According to ML-DFT-HSE06, the (010) surface of RuGe2 [Pnnm] (from the bulk band edges) has a CBM depth below vacuum of 4.35 eV.

According to ML-r²SCAN and r²SCAN+rVV10, V3Ag9Te4Se8 [Pm, No. 6] has an ε0 − ε∞ of 1.24.

At the ML-DFT-r2SCAN level, Sc16Ta7Al14Ni2 [Amm2, No. 38] shows a density of states at the Fermi level of 0.70 per eV per atom.

According to ML-r²SCAN+U, CaMn3(P2O7)2 [P21/c, No. 14] has a separation between the lowest conduction band and the next one of the same spin of 0.54 eV.